Estimates, from a fitted model

For each compound: ML-estimated elastic constant C44 [gigapascals]; ML-estimated bulk modulus [gigapascals]; ML-estimated energy of formation [eV atom⁻¹]; ML-estimated volume per atom [Å³]; ML-estimated Debye temperature [K]
TmSbO₄ | 62 166 -2.7 12.36 423
Ba₃Co₅Ge₂₀ | 44.4 83 -0.29 18.85 315
KBeF₃ (potassium trifluoroberyllate) | 14.5 26.8 -3.4 14.19 346
Ta₂Ge₂O₉ | 83 178 -2.6 11.60 497
cubic NaCl₀.₉₄Te₀.₀₆ (No. 225) | 11.8 23.5 -2.0 23.5 295
cubic Au₀.₉Cu₀.₁ (No. 225) | 45.8 174 0.00 16.47 175
AgCl0.97Br0.03 | 6.3 43.1 -0.65 21.6 157
Li₂MnAl | 40.3 39.3 -0.12 15.80 386
Ba₂Na₃Y₃Ge₂F₂₄ | 22.8 53 -3.7 14.00 322
tetragonal Ca₂O₄Tc (No. 139) | 67 132 -2.7 12.59 506
ZrMoAu | 70 179 -0.36 18.07 292
Mn0.98Mg0.0099Cd0.0001Ca0.01CO3 | 43.7 111 -1.9 10.34 529
CuSb₂ | 31.9 71 -0.03 22.9 238
Hf3TaTi6Pt3 | 55 164 -0.63 17.47 272
CeTe₁.₇₃₉Se₀.₁₁₁ | 27.4 59 -1.6 30.7 203
AlNi2Fe | 120 158 -0.34 11.94 394